# Properties predicted by machine learning for possibly hypothetical materials (not first-principles results)

N4TiY3 (space group Cmmm); ML-r²SCAN; equivalent Debye temperature for the first phonon frequency moment 612 K